compound & symmetry & system & functional & surface energy per unit area [J m⁻²] \\
\hline
monoclinic C$_{10}$H$_{24}$N$_{2}$O$_{2}$ & P2$_{1}$ & (100) face & ML-r²SCAN+U & 0.10 \\
orthorhombic La$_{3}$PtAu$_{2}$ & Immm & (001) face & ML-r²SCAN & 0.78 \\